Mn2InBi7S14 (space group R-3m), neutral S vacancy, S-rich by ML-r²SCAN+rVV10 → defect formation energy 1.78 eV
Al₂CaP₄Si (space group No. 26) by ML-r2SCAN meta-GGA (remark: without LO-TO splitting) → highest-frequency Γ mode without LO–TO splitting 513 cm^-1
Tc3O8 (space group P4/mmm), (112) surface by ML-r²SCAN+rVV10 → surface energy per unit area 0.92 J/m^2
Si–a-Ga₀.₅B₀.₅O₀.₆N₀.₆ interface by ML-r²SCAN with hybrid band edges (remark: a learned potential made the glass; this method failed a lab check) → conduction band offset (Ga₀.₅B₀.₅O₀.₆N₀.₆ relative to Si) 1.11 eV